Estimated by a model fitted to DFT

Bi (0001) deposited on BaO-ended BaSnO3 (001) (cubic perovskite type) was studied in ML-predicted r²SCAN+rVV10 (remark: this method failed a lab check: a work of adhesion's change between two substrates), where its work of separation equals 0.36 J/m2.